Surrogate-model predictions

formula & functional & work of separation [J/m²] \\
\hline
rhombohedral RbDyO2 (0001) with a rhombohedral Ca2Pt3O8 (0001) overlayer & ML-predicted r²SCAN+rVV10 & 1 \\
hexagonal Re (10-11) with an orthorhombic Ru2Si (010) overlayer & ML-predicted r²SCAN+rVV10 & 5.4 \\